compound	space group	case	functional	electron work function [eV]
Hf2Rh	Fd-3m, No. 227	(111) facet	ML-RPBE	3.53
CrMoN2	Pmn21	(110) surface	ML-LDA	4.53
titanium monosilicide (TiSi)	I4_1/amd, No. 141	(001) facet	ML-r2SCAN	3.59
Ge4Pd3	R-3m, No. 166	(01-18) facet	ML-PBEsol	4.63